InSr4N in Cmcm, no. 63, neutral V_N, N-rich | ML-r2SCAN | ΔEf 2.19 eV
Mg3W4N8 in R-3m, neutral N vacancy, N-rich | ML-r2SCAN | ΔEf 1.87 eV
Ge16H26Co2O4Si2 in P-1, no. 2 | ML-r²SCAN+rVV10 | effective mass of holes 2.53 m_0
KLi2P in Fm-3m | ML-r²SCAN+rVV10, quasi-harmonic to first order | r²SCAN orientation-averaged coefficient of linear thermal expansion at room temperature 32.6 ×10⁻⁶ K⁻¹